{"compound": "C12F8O14Ba2", "space_group": "P-1", "method": "ML-r²SCAN+rVV10", "bulk modulus B_0 [GPa]": 22.0}